CdSe0.97S0.03's room-temperature ML-estimated band gap is 1.78 electronvolts.